formula; space group; method; formation enthalpy [eV per atom]
TiAsS; Immm, No. 71; ML-r2SCAN; -1.15
GaAl₄Zr₄B₃O₂₀; Cmc2₁, No. 36; ML-r2SCAN; -3.19